Compound; Method; Valence offset (film less substrate) [eV]
hexagonal AlN(11-20)/tetragonal AgAlS2(110) interface; ML-r²SCAN+rVV10 with HSE06 band edges; -1.00
Fm-3m PbS(111) on Pnma SrCaSi(100); ML-r²SCAN+rVV10 with HSE06 band edges; -0.46
R-3m CuCrO2(1-102) on Fd-3m ZnGa2O4(111), fit 3; ML-r²SCAN+rVV10 with HSE06 band edges; 1.45
hexagonal Na3As(0001)/B1 LiF(100) interface; ML-r²SCAN+rVV10 with HSE06 band edges; 6.40
hexagonal MoSe2(0001)/tetragonal Pb2ZrTiO6(110) [perovskite (100)] interface; ML-r²SCAN+rVV10 with HSE06 band edges; 0.38
Fd-3m MgAl2O4(100) on Fm-3m HfO2(110), fit 2; ML-r²SCAN+rVV10 with HSE06 band edges; -0.92
trigonal SrMg2N2(0001)/tetragonal AgAlSe2(101) interface; ML-r²SCAN+rVV10 with HSE06 band edges; 0.57
scheelite HfGeO4(001)/sodalite-type Ca4Al6O13(100) interface; ML-r²SCAN+rVV10 with HSE06 band edges; -1.24